# Output of a DFT surrogate for possibly hypothetical materials (not first-principles results)

## non-crystalline As–Sb–S (14 at.% As, 39 at.% Sb and 47 at.% S)
ML-r2SCAN with HSE06's shift results
remark: a learned potential made the glass; this method failed a lab check
estimated band gap energy by the Tauc method: 1.2 eV

## non-crystalline Si0.7P0.21Mg0.09Ox
ML-r2SCAN with HSE06's shift results
remark: a learned potential made the glass; this method failed a lab check
estimated band gap energy by the Tauc method: 7.5 eV

## non-crystalline Si0.54Zr0.37K0.09Ox
ML-r2SCAN with HSE06's shift results
remark: a learned potential made the glass; this method failed a lab check
estimated band gap energy by the Tauc method: 5.7 eV

## amorphous Ta61Al39 oxide
ML-r2SCAN with HSE06's shift results
remark: a learned potential made the glass; this method failed a lab check
estimated band gap energy by the Tauc method: 4.8 eV

## non-crystalline Zr0.52Nb0.23Ti0.19Si0.06Ox
ML-r2SCAN with HSE06's shift results
remark: a learned potential made the glass; this method failed a lab check
estimated band gap energy by the Tauc method: 4.3 eV

## non-crystalline Si-B-Al-O-N (cation ratio Si:B:Al = 64:29:7, N/(N+O) = 0.62)
ML-r2SCAN with HSE06's shift results
remark: a learned potential made the glass; this method failed a lab check
estimated band gap energy by the Tauc method: 4.8 eV

## non-crystalline As–S (33 at.% As and 67 at.% S)
ML-r2SCAN with HSE06's shift results
remark: a learned potential made the glass; this method failed a lab check
estimated band gap energy by the Tauc method: 2.2 eV

## non-crystalline Nb0.39Ti0.27Si0.27Ta0.07Ox
ML-r2SCAN with HSE06's shift results
remark: a learned potential made the glass; this method failed a lab check
estimated band gap energy by the Tauc method: 4.3 eV

## non-crystalline Hf-La-O-N (cation ratio Hf:La = 68:32, N/(N+O) = 0.06)
ML-r2SCAN with HSE06's shift results
remark: a learned potential made the glass; this method failed a lab check
estimated band gap energy by the Tauc method: 4.5 eV

## non-crystalline Ge0.59Te0.2Ti0.16P0.05Ox
ML-r2SCAN with HSE06's shift results
remark: a learned potential made the glass; this method failed a lab check
estimated band gap energy by the Tauc method: 4.3 eV

## non-crystalline Ba0.51Si0.34Al0.15Ox
ML-r2SCAN with HSE06's shift results
remark: a learned potential made the glass; this method failed a lab check
estimated band gap energy by the Tauc method: 5.5 eV

## non-crystalline Bi0.71Nb0.19Si0.1Ox
ML-r2SCAN with HSE06's shift results
remark: a learned potential made the glass; this method failed a lab check
estimated band gap energy by the Tauc method: 3.5 eV

## non-crystalline Ge–As–Se (28 at.% Ge, 28 at.% As and 44 at.% Se)
ML-r2SCAN with HSE06's shift results
remark: a learned potential made the glass; this method failed a lab check
estimated band gap energy by the Tauc method: 1.2 eV

## amorphous Al59Si36Zn5 oxide
ML-r2SCAN with HSE06's shift results
remark: a learned potential made the glass; this method failed a lab check
estimated band gap energy by the Tauc method: 5.6 eV

## amorphous Nb56Bi36Si8 oxide
ML-r2SCAN with HSE06's shift results
remark: a learned potential made the glass; this method failed a lab check
estimated band gap energy by the Tauc method: 3.9 eV

## non-crystalline In–Sc–S (38 at.% In, 22 at.% Sc and 40 at.% S)
ML-r2SCAN with HSE06's shift results
remark: a learned potential made the glass; this method failed a lab check
estimated band gap energy by the Tauc method: 1.6 eV

## non-crystalline Sb–Se–S (59 at.% Sb, 39 at.% Se and 2 at.% S)
ML-r2SCAN with HSE06's shift results
remark: a learned potential made the glass; this method failed a lab check
estimated band gap energy by the Tauc method: 0.6 eV

## non-crystalline TeMgOx (Te:Mg = 84:16)
ML-r2SCAN with HSE06's shift results
remark: a learned potential made the glass; this method failed a lab check
estimated band gap energy by the Tauc method: 3.6 eV

## non-crystalline Zn0.55Zr0.27W0.18Ox
ML-r2SCAN with HSE06's shift results
remark: a learned potential made the glass; this method failed a lab check
estimated band gap energy by the Tauc method: 4.1 eV

## non-crystalline W-Al-O-N (cation ratio W:Al = 62:38, N/(N+O) = 0.43)
ML-r2SCAN with HSE06's shift results
remark: a learned potential made the glass; this method failed a lab check
estimated band gap energy by the Tauc method: 3.2 eV

## non-crystalline Hf-La-O-N (cation ratio Hf:La = 62:38, N/(N+O) = 0.75)
ML-r2SCAN with HSE06's shift results
remark: a learned potential made the glass; this method failed a lab check
estimated band gap energy by the Tauc method: 2.8 eV

## non-crystalline Ag–Te–Se–S (23 at.% Ag, 8 at.% Te, 39 at.% Se and 30 at.% S)
ML-r2SCAN with HSE06's shift results
remark: a learned potential made the glass; this method failed a lab check
estimated band gap energy by the Tauc method: 0.7 eV

## non-crystalline Ta-Si-O-N (cation ratio Ta:Si = 60:40, N/(N+O) = 0.25)
ML-r2SCAN with HSE06's shift results
remark: a learned potential made the glass; this method failed a lab check
estimated band gap energy by the Tauc method: 3.7 eV

## non-crystalline Sb–Te–Se (31 at.% Sb, 33 at.% Te and 36 at.% Se)
ML-r2SCAN with HSE06's shift results
remark: a learned potential made the glass; this method failed a lab check
estimated band gap energy by the Tauc method: 0.8 eV